# Approximate values from a learned model (not calculations)

* ordered Ba1.5Ca0.5AlN2F (Pnma): ML-r2SCAN meta-GGA (remark: without LO-TO splitting) top optical phonon 730 cm-1
* Cs2RbCo(CN)6 (P21/c): ML-r2SCAN meta-GGA (remark: without LO-TO splitting) top optical phonon 2264 cm-1
* LiV7WO12 (R32): ML-r²SCAN+U (remark: without LO-TO splitting) top optical phonon 647 cm-1
* KMnPaO5 (C2/c): ML-r²SCAN+U (remark: without LO-TO splitting) top optical phonon 805 cm-1
* Mn2W2O11 (C2/m): ML-r²SCAN+U (remark: without LO-TO splitting) top optical phonon 1040 cm-1
* Li4SiSe4 (I-4): ML-HSEsol (remark: without LO-TO splitting) top optical phonon 458 cm-1
* CaMnFeF6 (P42nm): ML-r²SCAN+U (remark: without LO-TO splitting) top optical phonon 493 cm-1
* Tb3Gd3MnInAg3Se13 (P63): ML-r2SCAN meta-GGA (remark: without LO-TO splitting) top optical phonon 228 cm-1